Calculated results with some random noise added

approximate DFT-HSE06 run on HfO2 (Pca21), Al on Hf's site finished: E(0/-1) - E_VBM = 0.96 eV